# ML estimates for known or invented materials (not simulated directly)

## BaMgMoO5 [P63/mmc]
ML-r2SCAN meta-GGA results
formation energy: -2.6 eV per atom

## TmCuGa [Imm2]
ML-r2SCAN meta-GGA results
formation energy: -0.6 eV per atom

## ScRhIn [P-62m]
ML-r²SCAN+rVV10 results
formation energy: -0.8 eV per atom

## Y$_{4}$Au$_{5}$In [P4/mmm]
ML-r2SCAN meta-GGA results
formation energy: -0.9 eV per atom

## Mo$_{3}$Os [Pm-3n]
ML-revTPSS results
formation energy: 0.0 eV per atom

## Tl$_{2}$BiSmO$_{6}$ [P4$_{2}$/m]
ML-r2SCAN meta-GGA results
formation energy: -1.6 eV per atom

## La$_{3}$SbSe$_{2}$ [Immm]
ML-DFT (PBEsol) results
formation energy: -1.8 eV per atom

## Ag$_{2}$ZnSiTe$_{4}$ [Pc]
ML-HSE06+D3 results
formation energy: -0.2 eV per atom

## ZrCoAl$_{5}$ [P4/mmm]
ML-r²SCAN+rVV10 results
formation energy: -0.5 eV per atom

## K9Ti2TcO9 [P-1]
ML-r2SCAN meta-GGA results
formation energy: -2.0 eV per atom

## VNiRhIr [Pmmm]
ML-r2SCAN meta-GGA results
formation energy: -0.4 eV per atom

## InBi$_{2}$O$_{4}$Cl [P3$_{1}$21]
ML-r2SCAN meta-GGA results
formation energy: -1.5 eV per atom